Calculated results with some random noise added

- monoclinic HfO2 in P21/c, Si_Hf substitution paired with substitutional Zr on the Hf sublattice: approximate HSE06 charge transition level (0/-1) below the conduction band minimum 0.69 eV
- 4H-SiC, Mg on Si's site next to P on Si's site: approximate HSE06 energy of the +1/0 transition below the conduction band bottom 2.83 eV